Predictions of a model fitted to DFT for possibly hypothetical materials (not calculations).

HfFe6Ge4 (R-3m), neutral Hf-site vacancy, Hf-rich conditions
functional: ML-DFT (r2SCAN)
energy of formation: 2.2 eV

La3B2N4 (Immm), neutral La-site vacancy, La-rich conditions
functional: ML-DFT (r2SCAN)
energy of formation: 4.7 eV

K6Na2LiBi3 (Cmcm), neutral K-site vacancy, K-rich conditions
functional: ML-DFT (r2SCAN)
energy of formation: 1.2 eV

IrSi (Pm-3m), neutral Si-site vacancy, Si-rich conditions
functional: ML-DFT (r2SCAN)
energy of formation: -0.8 eV

TaS2 (Pbam), neutral S-site vacancy, S-rich conditions
functional: ML-r²SCAN+rVV10
energy of formation: 2.8 eV

double perovskite Gd2MgTiO6, neutral O-site vacancy, O-rich conditions
functional: ML-DFT (r2SCAN)
energy of formation: 6.7 eV

NbNi4Ru (F-43m), neutral Nb vacancy, Nb-rich
functional: ML-DFT (r2SCAN)
energy of formation: 3.4 eV

Ca3Rh3Si2 (Pnma), neutral Si-site vacancy, Si-rich conditions
functional: ML-DFT (r2SCAN)
energy of formation: 3.2 eV

LiEu4B3N6 (Im-3m), neutral N-site vacancy, N-rich conditions
functional: ML-DFT (r2SCAN)
energy of formation: 3.7 eV

LuGaO3 (Pnma), neutral O vacancy, O-rich
functional: ML-DFT (r2SCAN)
energy of formation: 5.9 eV

BaAlN (P4/nmm), neutral N-site vacancy, N-rich conditions
functional: ML-DFT (r2SCAN)
energy of formation: 2.2 eV

Ti6OC5 (P63/mcm), neutral C vacancy, C-rich
functional: ML-DFT (r2SCAN)
energy of formation: 0.9 eV

Sc2Ag2Sn (P42/mnm), neutral Ag-site vacancy, Ag-rich conditions
functional: ML-DFT (r2SCAN)
energy of formation: 0.9 eV

Ti2Ag2Ge2Ru4Pt (P1), neutral Ru vacancy, Ru-rich
functional: ML-DFT (r2SCAN)
energy of formation: 0.9 eV

RuIrO5 (P21/c), neutral O-site vacancy, O-rich conditions
functional: ML-r²SCAN+U
energy of formation: 1.9 eV

Ba(ClO3)2 (Pa-3), neutral Cl-site vacancy, Cl-rich conditions
functional: ML-DFT (r2SCAN)
energy of formation: 3.5 eV

Tb6Cd3Sn2Te19 (P21/c), neutral Cd vacancy, Cd-rich
functional: ML-r²SCAN+rVV10
energy of formation: 1.3 eV

WGe2 (I4/mmm), neutral W-site vacancy, W-rich conditions
functional: ML-DFT (r2SCAN)
energy of formation: 1.2 eV

Li5Ge3 (P63/mcm), neutral Ge vacancy, Ge-rich
functional: ML-DFT (r2SCAN)
energy of formation: 1.2 eV

K2CoGePt4Rh (Amm2), neutral Co vacancy, Co-rich
functional: ML-DFT (r2SCAN)
energy of formation: 0.7 eV

Cs4InBr5 (I4), neutral In-site vacancy, In-rich conditions
functional: ML-r²SCAN+rVV10
energy of formation: 1.3 eV

Sr5Te4Pd6Se20 (Fdd2), neutral Se-site vacancy, Se-rich conditions
functional: ML-DFT (r2SCAN)
energy of formation: 0.6 eV

Fe3GaSb (P-6m2), neutral Fe-site vacancy, Fe-rich conditions
functional: ML-DFT (r2SCAN)
energy of formation: 0.6 eV

Nb6VSn (Cmmm), neutral Sn-site vacancy, Sn-rich conditions
functional: ML-DFT (r2SCAN)
energy of formation: 3.7 eV